Machine-learning estimates, not calculations

* SrMg(111)/TiC(100): ML-estimated r²SCAN+rVV10 W_sep 1.65 J m⁻²
* CuCl(110)/BaMoO4(101): ML-estimated r²SCAN+rVV10 W_sep 0.27 J m⁻²
* Y2BiO2(001)/SrSnO3(010): ML-estimated r²SCAN+rVV10 (remark: this method failed a lab check: work of separation) W_sep 3.29 J m⁻²
* Pca21 ZrO2(100) on P-31m CdAs2O6(10-10): ML-estimated r²SCAN+rVV10 W_sep 2.61 J m⁻²
* Fm-3m TaN(100) on P63/mmc Nd(0001): ML-estimated r²SCAN+rVV10 W_sep 2.31 J m⁻²
* SrGa4(101)/Ni3N(10-11): ML-estimated r²SCAN+rVV10 W_sep 3.91 J m⁻²
* C2/m CoGe(001) on F-43m GaSb(110): ML-estimated r²SCAN+rVV10 (remark: this method failed a lab check: work of separation) W_sep 1.94 J m⁻²
* Fd-3m SrPd2(111) on Pnnm FeP2(010): ML-estimated r²SCAN+rVV10 (remark: this method failed a lab check: work of separation) W_sep 2.45 J m⁻²
* P6/mmm TaB2(10-11) on P63/mmc Co(10-11): ML-estimated r²SCAN+rVV10 W_sep 3.93 J m⁻²
* NbIr3(111)/LaMg2(111): ML-estimated r²SCAN+rVV10 W_sep 3.35 J m⁻²
* Co2AlSi2(11-20)/RuB2(001): ML-estimated r²SCAN+rVV10 W_sep 3.68 J m⁻²
* Ta2AlC(0001)/Ru(10-10): ML-estimated r²SCAN+rVV10 W_sep 6.4 J m⁻²
* TiSi(001)/RbLuS2(10-14): ML-estimated r²SCAN+rVV10 (remark: this method failed a lab check: work of separation) W_sep 0.72 J m⁻²
* Ce(111) on NbB(010): ML-estimated r²SCAN+rVV10 (remark: this method has passed no lab check, and failed one on pairs that react) W_sep 3.42 J m⁻²
* ZrC(100)/XeIF7(001): ML-estimated r²SCAN+rVV10 (remark: this method failed a lab check: work of separation) W_sep 0.59 J m⁻²
* R-3c Al2O3(0001) on Imma BaPbO3(121): ML-estimated r²SCAN+rVV10 W_sep 1.54 J m⁻²
* ZnO2H2(001)/MgI2(0001): ML-estimated r²SCAN+rVV10 W_sep 0.2 J m⁻²
* Mg2Ge(110)/cubic C(111): ML-estimated r²SCAN+rVV10 W_sep 3.01 J m⁻²
* Tc(0001)/RuO2(101): ML-estimated r²SCAN+rVV10 W_sep 3.59 J m⁻²
* BaPd(010)/PtSn(10-11): ML-estimated r²SCAN+rVV10 W_sep 1.76 J m⁻²
* InSb(110)/cubic GaN(100): ML-estimated r²SCAN+rVV10 W_sep 2.09 J m⁻²
* Ir4Si5(001)/YB4(100): ML-estimated r²SCAN+rVV10 W_sep 2.92 J m⁻²
* Na(110) on Re-terminated ReB2(0001): ML-estimated r²SCAN+rVV10 (remark: this method has passed no lab check, and failed one on pairs that react) W_sep 1.47 J m⁻²
* ScRh3(110)/SrTiO3(110): ML-estimated r²SCAN+rVV10 (remark: this method failed a lab check: work of separation) W_sep 1.79 J m⁻²